Nd₂Cr₃Cu₉P₇ (#174) | ML-DFT (r2SCAN) | modulus of rigidity (G) 62 GPa
LuFeTeO6 (P-31c) | ML-r2SCAN+U | modulus of rigidity (G) 80 GPa
Ca₃Sc₃In₂Sn₆Bi₃ (#8) | ML-r2SCAN+rVV10 | modulus of rigidity (G) 27.7 GPa
Ca₂Zn₃Al₅ (#115) | ML-DFT (r2SCAN) | modulus of rigidity (G) 39.2 GPa
TaTi6Ge3Sb (C2) | ML-DFT (r2SCAN) | modulus of rigidity (G) 79 GPa
Mg₁₅TiPd₁₆O₄₈ (#35) | ML-DFT (r2SCAN) | modulus of rigidity (G) 79 GPa
Y₂CuAl₃ (#166) | ML-DFT (r2SCAN) | modulus of rigidity (G) 60 GPa
B₈O (#160) | ML-DFT (r2SCAN) | modulus of rigidity (G) 207 GPa
MgHg₂P₂Rh (#164) | ML-r2SCAN+rVV10 | modulus of rigidity (G) 17.1 GPa
Er₅Ni₂In (#140) | ML-DFT (r2SCAN) | modulus of rigidity (G) 20.1 GPa
AgThNTe (P4/nmm) | ML-DFT (r2SCAN) | modulus of rigidity (G) 36.3 GPa
BiHfTaO₆ (#163) | ML-DFT (r2SCAN) | modulus of rigidity (G) 70 GPa
Ti₂ErZrC₄ (#166) | ML-DFT (r2SCAN) | modulus of rigidity (G) 142 GPa
Ca₃InO₂ (#1) | ML-DFT (r2SCAN) | modulus of rigidity (G) 31.7 GPa
Pt₄Co (#69) | ML-DFT (r2SCAN) | modulus of rigidity (G) 79 GPa
Li₃₆Mg₁₈Al₃Bi₄Ir (#99) | ML-r2SCAN+rVV10 | modulus of rigidity (G) 21.2 GPa